# Output of a DFT surrogate for real and hypothetical materials (not simulated directly)

| Formula | Space group | Theory | Lowest bare plasma energy over all polarisations [eV] |
|---|---|---|---|
| orthorhombic Ir2SnFe | Pmmn, orthorhombic | ML-DFT (r2SCAN) | 3.68 |
| hexagonal Ta2Ge2IrRh | P-6m2, hexagonal | ML-DFT (r2SCAN) | 2.49 |
| monoclinic La7Al6Ga10Cu5 | P2, monoclinic | ML-DFT (r2SCAN) | 2.03 |
| cubic Sr2Ni6B | Fm-3m, cubic | ML-DFT (r2SCAN) | 2.69 |
| tetragonal Sr2Pd3AuNi4 | P-4m2, tetragonal | ML-DFT (r2SCAN) | 2.98 |
| YPd2Al9 | I41/amd | ML-DFT (r2SCAN) | 3.04 |
| trigonal V6SiSbPd6Au | P3m1, trigonal | ML-DFT (r2SCAN) | 2.00 |
| orthorhombic W3Ta2NbC6 | Imm2, orthorhombic | ML-DFT (r2SCAN) | 4.04 |
| hexagonal Y3PdGa3Ge2 | P-62m, hexagonal | ML-DFT (r2SCAN) | 3.13 |
| rhombohedral BaCaNiSi | R3m, rhombohedral | ML-r²SCAN+rVV10 | 1.31 |
| orthorhombic Mg3WRh4 | Pmmm, orthorhombic | ML-DFT (r2SCAN) | 2.69 |
| tetragonal MgHfZn6 | P4/mmm, tetragonal | ML-DFT (r2SCAN) | 5.44 |